Estimates, from a fitted model

# ML-estimated band gap [eV]
Zn0.5Eu0.5Al2Se4: 2.9
EuSi1.8Te0.2O2N2: 2.5
LiZnAsS4: 2.6
BaCCl6: 6.2
Ta2Ag3CuTe12: 0.50
CaCu4BP3O14: 3.1
Al3CrP3Te6O27: 3.2
Zr1.86Cu0.8Ag0.2S4: 1.2